1. Rh<sub>3</sub>PdAs<sub>4</sub> (Pm): ML-DFT-r2SCAN sound velocity v<sub>T</sub> (shear mode) 2.45 km s⁻¹
2. Ca<sub>3</sub>Pd<sub>4</sub>Sb<sub>7</sub> (C2/m): ML-DFT-r2SCAN interband imaginary permittivity ε″ at 1.25 eV 30.6
3. Fe<sub>2</sub>S<sub>3</sub> (Cm): ML-r²SCAN+rVV10 and r²SCAN polaron mass for holes 1.70 m_0
4. V<sub>2</sub>YN<sub>3</sub> (P-62m): ML-DFT-r2SCAN E 347 GPa